Estimated by a model fitted to DFT

{"formula": "hexagonal TlInS2(0001)/monoclinic Sc2Si2O7(110)", "xc": "ML-r2SCAN+rVV10", "separation work [J m⁻²]": 0.23}
{"formula": "Im-3m Mo(111) on R-3 Pd20Te7(11-20)", "xc": "ML-r2SCAN+rVV10", "separation work [J m⁻²]": 3.84}